Neural-network predictions for materials that may not exist:

1. Sr₂NaBa₂B₃N₆ (P6₃/mmc, No. 194): ML-DFT (r2SCAN) shear modulus 29.6 GPa
2. Sn(100) deposited on baddeleyite-structured ZrO₂(111): ML-r2SCAN+rVV10 with HSE06 band edges electron barrier 1.23 eV